A fitted model's guesses for materials that may not exist (not first-principles results).

crystal & symmetry & functional & remark & result \\
\hline
ZnGa2PbS6 & P-6m2 & ML-r²SCAN & - & direction-averaged coefficient of linear thermal expansion (CLTE) at room temperature 11.5 ppm/K \\
a-SbSeS (atomic ratio Sb:Se:S = 16:70:14) & - & ML-r2SCAN+D3 & a learned potential made the glass & predicted electronic gap not counting tail states 1.25 eV \\
Al$_{2}$GaPd$_{3}$ & P4/mmm & ML-r²SCAN & without LO-TO splitting & highest optical phonon frequency at Γ 298 cm⁻¹ \\
BiMnTa$_{2}$Li$_{4}$S$_{2}$Br$_{13}$ & R3 & ML-r²SCAN & - & predicted energy band gap 1.08 eV \\